{"compound": "orthorhombic Cr2SnGeO10", "space_group": "Cmmm, #65", "method": "ML-r2SCAN+rVV10", "G [GPa]": 70}
{"compound": "orthorhombic BaCuMg2 (1 1 0)", "space_group": "Cmcm, #63", "method": "ML-DFT (r2SCAN)", "WF [eV]": 2.3}